ML estimates for materials that may not exist (not simulated directly).

ML-r2SCAN gives the (10-10) surface of ThNiCo (space group P-62m) an electron work function of 2.98 eV.
ML-PBEsol gives a (10-10) slab of Ta3Ga (space group P6_3/mmc) an electron work function of 4.54 eV.